Machine-learning estimates, not calculations

1. film of TaIr<sub>3</sub>(111) on ditellurium pentoxide (100): estimated r2SCAN+rVV10 (remark: this method failed a lab check: work of separation) work of separation 2.8 J/m²